These calculated values have been blurred a little, so none is exact.

The approximate r²SCAN prediction for the segregation energy (from the interior of Si0.75Ge0.25) of indium substituted for germanium or silicon at the interface of Si0.75Ge0.25 grown on Si(110) (2D concentration of 1.19×10¹⁴ atoms per cm²) (remark: the alloy is an ordered stand-in) is -0.04 eV.
Evaluating the segregation energy from the bulk for substitutional B on Si site 1 of plane 3, with 4 Si nearest neighbors, in sample 1 of an amorphous Ti0.33Si0.67 contact to Si with approximate r2SCAN (VASP, relaxed) gives -0.55 eV.
Within the approximate HSE approximation, the binding energy (positive if they attract) (between neutral defects) for a Ga–Cu defect pair (Ga_Al–Cu_i) in corundum (alumina) takes the value 1.8 eV.
Here the electron barrier from the lower sheet into the upper for 1L-PtSTe/1L-TiNBr (remark: unreliable, as it has next to no gap) is given by approximate r2SCAN+rVV10 with HSE06 band edges as about 0.91 eV.
System: the Cr3Ga/F-terminated diamond(110) metal-semiconductor junction (remark: this method failed its lab check); functional: approximate r2SCAN with HSE06 band edges; hole barrier: about 4.7 eV.
The approximate HSE value of the migration barrier (along [0 0 1]) for interstitial Ni (Ni_i) diffusion in zircon-type ZrSiO4 (neutral) is 0.11 eV.
